Surrogate-model predictions

Formula & Theory & Remark & Work of separation [J/m²] \\
\hline
Pm-3m HfRu(110) on P21/m ZrSe3(101) & surrogate r²SCAN+rVV10 & this method failed a lab check: work of separation & 2.5 \\
P-6m2 LiPd (10-11) on top of Cmc2$_{1}$ Al$_{4}$CO$_{4}$ (110) & surrogate r²SCAN+rVV10 & this method failed a lab check: work of separation & 1.6 \\
R-3 NiTiO3(0001) on P312 SrGeTeO6(0001) & surrogate r²SCAN+rVV10 & - & 1.6 \\
P63/mmc Tm(10-11) on Fm-3m VN(100) & surrogate r²SCAN+rVV10 & - & 2.9 \\
Fd-3m LiZn(110) on Pm-3m PdCu3(100) & surrogate r²SCAN+rVV10 & - & 3 \\
R-3m Bi (0001) on top of P-3c1 Mg$_{4}$Ta$_{2}$O$_{9}$ (0001) & surrogate r²SCAN+rVV10 & this method failed a lab check: work of separation & 0.4 \\
P6$_{3}$/mmc Mg (10-10) on top of Pnma BaCu$_{2}$Se$_{2}$ (101) & surrogate r²SCAN+rVV10 & this method failed a lab check: work of separation & 1.2 \\
Pm-3m LaMg (110) on top of P6/mmm YB$_{2}$ (11-20) & surrogate r²SCAN+rVV10 & - & 2.8 \\
Pd(001) on Bi2O3(010) (bismite structure) & surrogate r²SCAN+rVV10 & this method failed a lab check: a work of adhesion's change between two substrates & 1.1 \\
P-62m TaN(11-20) on Fm-3m Ca(100) & surrogate r²SCAN+rVV10 & - & 2.7 \\
Pm-3m ScRh3(100) on Pm-3m ZrRh3(100) & surrogate r²SCAN+rVV10 & - & 5.6 \\
P63/mmc Ti(0001) on Fm-3m PbTe(110) & surrogate r²SCAN+rVV10 & this method failed a lab check: work of separation & 2 \\
P6$_{3}$/mmc Ti (10-10) on top of Cmcm ScSi (010) & surrogate r²SCAN+rVV10 & - & 3 \\
P6$_{3}$/mmc MnAs (10-10) on top of Fm-3m LaS (100) & surrogate r²SCAN+rVV10 & - & 1.2 \\
Pa-3 RuS2(100) on I-4 ZnAl2Se4(001) & surrogate r²SCAN+rVV10 & - & 1 \\
Mo (110) on a MgF$_{2}$ (101) (rutile structure) substrate & surrogate r²SCAN+rVV10 & this method failed a lab check: a work of adhesion's change between two substrates & 0.9 \\
Fm-3m Rh (111) on top of P6$_{4}$22 TaSi$_{2}$ (10-11) & surrogate r²SCAN+rVV10 & - & 4.7 \\
I4/mmm TiAl3(112) on Pnma Ir2Si(001) & surrogate r²SCAN+rVV10 & - & 4.3 \\
P-3m1 CaMg2As2(0001) on P63/mmc BN(0001) & surrogate r²SCAN+rVV10 & - & 0.3 \\
I4/mcm Hf$_{2}$Si (211) on top of Pm-3m ThRh$_{3}$ (100) & surrogate r²SCAN+rVV10 & - & 5.6 \\
P6$_{2}$22 NbSi$_{2}$ (10-10) on top of Fm-3m CaS (100) & surrogate r²SCAN+rVV10 & this method failed a lab check: work of separation & 1.2 \\
P-3m1 SrMg$_{2}$Sb$_{2}$ (0001) on top of P-3m1 Mg$_{3}$Sb$_{2}$ (01-11) & surrogate r²SCAN+rVV10 & - & 0.6 \\
F-43m LiAlGe (110) on top of P6$_{3}$/mmc SrAgP (0001) & surrogate r²SCAN+rVV10 & - & 1.4 \\
F-43m GaP (110) on top of Pnma GdGaO$_{3}$ (100) & surrogate r²SCAN+rVV10 & - & 1.6 \\